Properties predicted by machine learning for possibly hypothetical materials (not calculations).

At the ML-DFT (r2SCAN) level, Sr4Co3O10 (P21/c) (at 300 K) shows a lattice contribution to thermal conductivity in the isotopically pure limit of 2.30 W/m-K.

At the ML-DFT (r2SCAN) level, ordered Hf₀.₂₅Zr₀.₇₅N (No. 164) shows a heat of formation of -1.92 eV per atom.

At the ML-DFT (r2SCAN) level, Ta4Nb7Fe4Rh7 (P6422) shows a heat of formation of -0.32 eV per atom.

According to ML-r2SCAN+rVV10 with HSE06 band edges, Ir (111) in contact with SrSnO₃ (001) has an n-type SBH of 0.73 eV.

According to ML-r2SCAN+U+rVV10, K₄ClRu₄(CO₃)₈·8H₂O (No. 2) has a hole effective mass mp* of 17.1 m0.

According to ML-hybrid DFT (HSE06), Rb3LiV2Cl9 (C2/m) has an estimated band-gap energy of 0.13 eV.

According to ML-HSE06+SOC, an InGaAs (In content 37.5%)/AlSb heterostructure on a (110) InP₀.₉₃₇₅Sb₀.₀₆₂₅ substrate (remark: this method failed a lab check) has an electron barrier from In₀.₃₇₅Ga₀.₆₂₅As into AlSb of 0.92 eV.

At the ML-hybrid DFT (HSE06) level, Ba2CrSnO6 (I4/mmm) shows an estimated band-gap energy of 2.09 eV.

At the ML model of a dielectric-dependent hybrid+SOC level, a β-Al₀.₇₅In₀.₂₅GaO₃/β-(Al₀.₇₅Ga₀.₂₅)₂O₃ heterostructure on a (010) β-In₀.₅Ga₁.₅O₃ substrate (remark: this method failed a lab check) shows a hole barrier from β-Al₀.₇₅In₀.₂₅GaO₃ into β-Al₁.₅Ga₀.₅O₃ of 0.16 eV.

At the ML-r2SCAN+rVV10 with HSE06 band edges level, V_Au in Y₃Au₃As₄ (No. 220) (remark: further charges may be stable) shows a transition level ε(0/1−) measured from the VBM of 0.00 eV.

According to ML-r2SCAN+rVV10 with HSE06 band edges, HoAuSn (110) with a Sb₂Se₃ (100) overlayer (remark: 4f levels left out) has a hole barrier from Sb₂Se₃ into HoAuSn of -1.10 eV.

According to ML-r2SCAN+rVV10, Li₁₀PtIrPd₈In₁₂ (No. 216) has a shear modulus of 29.0 GPa.

At the ML-r2SCAN+U level, CrOH (P21/c) shows a hole effective mass mp* of 4.7 m0.

At the ML-DFT (r2SCAN) level, ordered Sn₀.₇₅Si₀.₂₅O₂ (No. 71) (at 300 K) shows a lattice contribution to thermal conductivity in the isotopically pure limit of 17.1 W/m-K.

At the ML-DFT (r2SCAN) level, the dilute limit of P doping in elemental silver shows an E_sol relative to the pure solute element of 0.77 eV.

According to ML-hybrid DFT (HSE06), the (010) surface of LaNd₃Ta₃SbO₁₆ (No. 37) (from the bulk band edges) (remark: 4f levels left out) has a valence band maximum below the vacuum level of 7.87 eV.

According to ML-DFT (r2SCAN), Mn₂Pr (No. 62) has a shear modulus of 30.6 GPa.

At the ML-DFT-PBEsol level, the (001) surface of LaIn₅Pb₂ (No. 123) shows a workfunction of 3.92 eV.

According to ML-r2SCAN+rVV10, Mg(0001) on GeO2(110) (rutile structure) (remark: this method failed a lab check) has an ideal work of separation of 2.18 J/m².

According to ML-r2SCAN+rVV10, the (110) surface of Cd₂ZnO₂Se (No. 36) (from the bulk band edges) has a valence band maximum below the vacuum level of 5.94 eV.

At the ML-DFT (r2SCAN) level, the (010) surface of ZnCdNb4O12 (Cmmm) shows a valence band maximum below the vacuum level of 7.49 eV.

At the ML-hybrid DFT (HSE06) level, the (100) surface of copper(II) molybdate (No. 13) (from the bulk band edges) shows a valence band maximum below the vacuum level of 8.20 eV.

At the ML-DFT (r2SCAN) level, RbPa(BO₃)₂ (No. 15) shows a hole effective mass mp* of 3.12 m0.

According to ML-DFT (r2SCAN), Ca6Sn9Ge2Se6O14 (P21/c) (at 300 K) has a lattice contribution to thermal conductivity in the isotopically pure limit of 1.28 W/m-K.